ScNaRb₂Cl₆ (space group #225) / ML-r2SCAN+rVV10 / electron effective mass m* 4 mₑ
Al₂CuO₄ (space group #74) / ML-r2SCAN+U / electron effective mass m* 8 mₑ
V₂₄ScBi₇O₇₂ (space group #5) / ML-DFT-r2SCAN / electron effective mass m* 6 mₑ
Sb₅H₁₆C₅Se₃S₂N₂ (space group #2) / ML-r2SCAN+rVV10 / electron effective mass m* 0.8 mₑ
V₂ZrBa₃O₉ (space group #5) / ML-r2SCAN+U / electron effective mass m* 1.8 mₑ
(C₄H₆O₆)(C₄H₄N₂) (space group #1) / ML-r2SCAN+rVV10 / electron effective mass m* 4 mₑ
C₁₂H₁₂Cl₄B₂Pd (space group #2) / ML-r2SCAN+rVV10 / electron effective mass m* 6 mₑ
C₉H₁₄Cl₂OTi (space group #4) / ML-r2SCAN+rVV10 / electron effective mass m* 24 mₑ
Na₂K₄SbAs (space group #187) / ML-r2SCAN+rVV10 / electron effective mass m* 0.16 mₑ
Ti₃MnMgO₈ (space group #160) / ML-r2SCAN+U / electron effective mass m* 4 mₑ
Ba₃LuB₃O₉ (space group #148) / ML-DFT-r2SCAN / electron effective mass m* 0.9 mₑ
CuVP₂O₈ (space group #11) / ML-DFT-r2SCAN / electron effective mass m* 4 mₑ